The ML-estimated fusion temperature shown by TiSn3 is 790 kelvins.

The ML-estimated band gap of SnSe1.6S0.4 is close to 1.62 electron volts.

Among its properties, TiNiN2 has an ML-estimated band gap of 0.14 electron volts.

BaY2ZnS5 (#140): ML-estimated volume per atom = 22.3 Å³/atom